Estimates, from a fitted model

- Gd2Cu17 [P63/mmc]: ML-estimated lattice constant c ~ 9.64 ångströms
- Eu(HSe)3 [P63/m]: ML-estimated lattice constant c ~ 5.97 ångströms